Estimates for ideal, clean interfaces

Q: What does ML-r2SCAN+rVV10 give for P21/c Co2Al9(001) on Im-3m Mo(100)?
A: The work of separation W$_{sep}$ is 4.89 J m⁻².

Q: What does ML-r2SCAN+rVV10 give for Cmcm FeAl6(001) on Pm-3m Ni3Ge(110)?
A: The work of separation W$_{sep}$ is 4.51 J m⁻².